These calculated values have been blurred a little, so none is exact

We ran approximate HSE on Sn-site Mg in rutile tin dioxide (remark: the host may rearrange around Mg_Sn(+1)) and found that its transition level ε(1+/0) measured from the VBM is 0.86 eV.
When C-site F neighboring Si-site As in 4H-silicon carbide (P63mc) is calculated with approximate HSE (remark: at or just beyond a band edge in HSE06), the transition level ε(0/1-) measured from the VBM is 3.2 eV.